Properties predicted by machine learning for real and hypothetical materials (not first-principles results).

ML-r2SCAN+rVV10 predicts that a GeSe(001)/BaSnO₃(110) junction (remark: this method failed a lab check) has a work of separation of 0.82 J/m².

ML-r2SCAN+rVV10 predicts that a LaCuOSe(101)/CdBr₂(0001) [4H polytype] junction (remark: this method failed a lab check) has a work of separation of 0.32 J/m².

ML-r2SCAN+rVV10 predicts that Fm-3m SrCl2(111) on R-3c AlF3(01-12) (remark: this method failed a lab check) has a work of separation of 0.68 J/m².

ML-r2SCAN+rVV10 predicts that a MoSe₂(0001)/SrCd₂P₂(0001) (P-3m1) junction (remark: this method failed a lab check) has a work of separation of 0.47 J/m².

ML-r2SCAN+rVV10 gives a BaAg₂(011)/pseudobrookite-type Ga₂TiO₅(011) junction (remark: this method failed a lab check) a work of separation of 1.10 J/m².

ML-r2SCAN+rVV10 predicts that a PtGe₂(010)/MgB₇(010) junction (remark: this method failed a lab check) has a work of separation of 2.44 J/m².

ML-r2SCAN+rVV10 predicts that a CaO₂(001)/Sb₂Te₃(0001) junction (remark: this method failed a lab check) has a work of separation of 0.31 J/m².

ML-r2SCAN+rVV10 gives a LaRhO₃(001)/InGa₃N₄(010) [wurtzite (11-20)] junction (remark: this method failed a lab check) a work of separation of 2.31 J/m².